A fitted model's guesses for possibly hypothetical materials (not calculations):

ML-r2SCAN run on SmPtIn in P-62m finished: bulk modulus = 106 GPa